Neural-network predictions.

Task: estimate the ML-DFT (PBEsol) result for hexagonal TaIrZn (space group P-62m).
Answer: ρ(300 K) 57 μΩ-cm

Q: What does ML-r2SCAN meta-GGA give for monoclinic Ag2Cu9Pt (space group C2/c)?
A: The ρ(300 K) is 3.5 μΩ-cm.

Q: What does ML-r2SCAN meta-GGA give for Mn10Fe5Sn21 (space group P321)?
A: The ρ(300 K) is 101 μΩ-cm.

Q: What does ML-r2SCAN meta-GGA give for TiMnGe2 (space group Pbam)?
A: The ρ(300 K) is 98 μΩ-cm.

Task: estimate the ML-r2SCAN meta-GGA result for hexagonal FeGa2 (space group P6/mmm).
Answer: ρ(300 K) 46 μΩ-cm

Q: What does ML-r2SCAN meta-GGA give for tetragonal LiRh2P2 (space group I4/mmm)?
A: The ρ(300 K) is 34 μΩ-cm.

Task: estimate the ML-PBEsol + SOC result for tetragonal Pt5InSb (space group P4/mmm).
Answer: ρ(300 K) 20 μΩ-cm

Task: estimate the ML-r2SCAN meta-GGA result for hexagonal YSn3IrRu4 (space group P63/mmc).
Answer: ρ(300 K) 54 μΩ-cm

Task: estimate the ML-r2SCAN meta-GGA result for rhombohedral Hf2GaC (space group R3m).
Answer: ρ(300 K) 17 μΩ-cm

Q: What does ML-r2SCAN meta-GGA give for triclinic Ag3Sn6Bi12Te4 (space group P-1)?
A: The ρ(300 K) is 111 μΩ-cm.

Q: What does ML-DFT (PBEsol) give for Tb3Ga8 (space group Immm)?
A: The ρ(300 K) is 31 μΩ-cm.

Q: What does ML-r2SCAN meta-GGA give for hexagonal YAlPd (space group P-62m)?
A: The ρ(300 K) is 39 μΩ-cm.